Estimates, from a fitted model

# ML-estimated Debye temperature θ_D [K]
Ca0.15Sr0.85Pd3P 231
Ir0.4Ru0.6O2 497
Se3Tl5 99.1
P2Te3 176
Hf2Be3TeSe6 236
I-43d Li3Ce3Sn4 257
FePd2Se2 220
Lu4PdNi 187
Bi0.95S0.05 119
LaMg3P2 378
TbDyS3 287
NdMg3Cu 279
BaTeSO7 268
BaTa4Li8 221
Y0.9Cl0.1B2C2 676
Fd-3m Sm2FeS4 291
CdPt 232
BiFePO 222
Os5Si2.3P0.7 322
TlGe0.08Bi1.92 98.2
CaPt2Al 245
Lu0.7Sc0.3MnSi 365
orthorhombic WSi0.1P0.9 (Pnma, orthorhombic) 423
Sn2W2O7 284